Learned estimates of DFT results (not simulated directly):

[ML-r2SCAN+rVV10] amorphous N63Sc37 oxynitride with 44% N (remark: a learned potential made the glass): formation energy = -1.7 eV/atom
[an ML model of the study of a defect (r2SCAN, against HSE06's band edges)] Mg3InHg3Sb6As [Fmm2], Cd on the Hg site (remark: further charges may be stable): defect's formation energy in mid-gap, under the growth that favours it = 0.0 eV
[ML-r²SCAN] amorphous P72Mo28 (remark: a learned potential made the glass): formation energy = -0.2 eV/atom
[ML-r2SCAN+rVV10] Tl(0001) on ReB2(10−10) (rhenium diboride structure) (remark: this method failed a lab check): work of separation = 1.9 J/m²
[ML-r2SCAN+rVV10 with HSE06 band edges] PdTe2/1L PdSe2 (remark: this method failed a lab check): electron barrier = 1.0 eV
[ML-r²SCAN] Gd3GaFeCN4 [P3m1]: bulk modulus = 151 GPa
[ML-r2SCAN+rVV10 with HSE06 band edges] tetragonal InGaSb2(100) [zincblende (110)]/cubic BeS(110) heterostructure: valence offset (film less substrate) = 2.4 eV
[ML-HSE06] FrNa2As7S9 [I-42m]: predicted band gap = 2.9 eV
[ML-r²SCAN] amorphous Ni61W15Ta18B6 (remark: a learned potential made the glass): density = 13.0 g/cm³
[ML-r2SCAN+rVV10] Al(100)/1L α-In2Se3 (octahedral In down): unrelaxed work of separation = 4.0 J/m²
[ML-r2SCAN+rVV10] amorphous SiO2–Al2O3–Y2O3 (75.8 mol% SiO2, 21.1 mol% Al2O3, 3.1 mol% Y2O3) (remark: a learned potential made the glass): formation energy = -3.1 eV/atom
[ML-r2SCAN+rVV10 with HSE06 band edges] Ir(111)/LiYF4(101): electron barrier = 5.0 eV